compound; symmetry; case; method; remark; result
MgAg3Zn3; Pbca; -; ML-r²SCAN; -; shear modulus 30.2 GPa
InSnAs; P4/mmm; -; ML-r2SCAN+rVV10; -; estimated band gap 0.00 eV
melt-quenched amorphous P0.49Ta0.37Hf0.14O2.43; -; -; ML-r2SCAN with HSE06's shift; "a learned potential made the glass; this method failed a lab check"; estimated Tauc gap 4.98 eV
Ag2SO4; Fd-3m; -; ML-r²SCAN; without LO-TO splitting; highest zone-center phonon frequency 1047 cm⁻¹
Co3Rh4Ir2Pt6; Fmm2; (135) surface; ML-RPBE; -; adsorption energy of S by RPBE -1.85 eV
Zr2Cd10Si3Se20; P-1; -; ML-r²SCAN; -; formation energy -0.78 eV per atom
Zn2SeS; P4_2/mnm; F replacing Se; ML-HSE; further charges may be stable; transition level above valence band (0/-1) 2.20 eV
Rb2NiO2; P31c; (2-1-12) surface; ML-r2SCAN+U; -; surface energy 0.29 J/m²